* AlGa3La4Si6 (C2/m): ML-r2SCAN, quasi-harmonic to first order mean linear thermal expansion at 300 K by r2SCAN 12.5 10⁻⁶/K
* FeSi15(GaN2)8N16 (P1): ML-r2SCAN0 estimated band gap 2.97 eV
* a-SiO2/a-HfO2 (oxide layer: 50% Ge + 50% U): ML-DFT-r2SCAN (remark: a learned potential made the glass; this method failed a lab check; the HfO2 is largely crystalline) threshold shift -0.202 V
* CoKNi2O4(010) surface (Cmmm), from the bulk band edges: ML-DFT-HSE06 ionization potential 2.60 eV
* Ge3Mn2Ti3 (Cmcm): ML-DFT (LDA) bulk modulus 171 GPa
* Nb3Rh–Ge(001) interface: ML-DFT-r2SCAN interface energy 0.52 J/m²
* a-SiO2/a-HfO2 (oxide layer: 75% Ag + 25% Yb): ML-DFT-r2SCAN (remark: a learned potential made the glass; this method failed a lab check; the HfO2 is largely crystalline) threshold shift -0.869 V
* BrCl2Sb (Pnma): ML-r2SCAN+rVV10, quasi-harmonic to first order mean linear thermal expansion at 300 K by r2SCAN 35.4 10⁻⁶/K
* CaNaPt2S5 (P2/m), vacant Na site, under the most favorable growth conditions for the defect: ML-r2SCAN with HSE06 band edges (remark: further charges may be stable) formation energy with Fermi level in mid gap 0.60 eV
* KNbO3/La0.5Y0.5ScO3 interface grown on LaScO3(001): an ML model of a dielectric-dependent hybrid+SOC (remark: this method failed a lab check) electron barrier from the first layer into the second 3.17 eV
* gadolinium scandium oxide (Imma): ML-DFT-r2SCAN formation energy -3.75 eV/atom
* amorphous gallium-tellurium-selenium (44 at.% Ga, 29 at.% Te and 27 at.% Se): ML-r2SCAN+D3 (remark: a learned potential made the glass) formation energy -0.44 eV/atom